# Properties predicted by machine learning for possibly hypothetical materials

Formula, Theory, Unrelaxed work of adhesion [J/m2]
Zn(10-10)/single-layer TiS3 contact, ML-r²SCAN+rVV10, 0.45
Re(10-10)/single-layer BiOI contact, ML-r²SCAN+rVV10, 0.81
TaC(100)/single-layer MoSe2 contact, ML-r²SCAN+rVV10, 0.72
Co(0001)/single-layer TiS3 contact, ML-r²SCAN+rVV10, 2.47
VN(100)/single-layer SnS2 contact, ML-r²SCAN+rVV10, 0.86
W(111)/single-layer WSe2 contact, ML-r²SCAN+rVV10, 1.34
monolayer phosphorene on Ru(11-20), ML-r²SCAN+rVV10, 6.09
Al(111)/single-layer BiOBr contact, ML-r²SCAN+rVV10, 0.29
monolayer HfSe2 on Pd(100), ML-r²SCAN+rVV10, 1.36
ZrC(100)/single-layer WSe2 contact, ML-r²SCAN+rVV10, 0.49
monolayer PtTe2 on NiSi2(111), ML-r²SCAN+rVV10, 0.76
Ta(110)/single-layer SnSe contact, ML-r²SCAN+rVV10, 4.30
NiAl(110)/single-layer PtS2 contact, ML-r²SCAN+rVV10, 1.35
Ag(100)/single-layer GaS contact, ML-r²SCAN+rVV10, 0.47
TiTe2/single-layer SnS contact, ML-r²SCAN+rVV10, 0.33
monolayer ZrSe2 on Os(0001), ML-r²SCAN+rVV10, 1.47